Estimates, from a fitted model

Per our discussion, La0.7Nd0.3B6 has an ML-estimated electrical resistivity of 24.9 μΩ cm.

By comparison, the ML-estimated electrical resistivity of EuFe2N2 is 168 μΩ-cm.